TiSi2(111) (Fddd) contact on ScAlN2(100) [wurtzite (11-20)] / ML-r²SCAN+rVV10 with HSE06 band edges (remark: this method failed a lab check) / n-SBH: 1.62 eV